Formula  Symmetry  System  Method  IP [eV]
monoclinic ScPa3Te9  P21/m  (111) slab  ML-r2SCAN meta-GGA  5.02
δ-Ga2O3  -  (111) slab  ML-r²SCAN+rVV10  7.24